Within ML-r²SCAN, the (10-14) surface plane of SrNi2Ge (#166) is found to have a surface energy of 1.12 J m-2.
Within ML-r²SCAN, the (001) surface plane of AlSi7Ni5Ru4 (#74) is found to have a surface energy of 1.75 J m-2.